Take the ML-estimated melting point T_m of Nb6.28Co6.72 to be 1700 K.
Specification: ML-estimated fusion temperature of Rh2InSb, 985 K
TlSn2F5 features an ML-estimated melting point T_m of 604 K.
The ML-estimated melting point associated with K4Ge5Se12 is 800 K.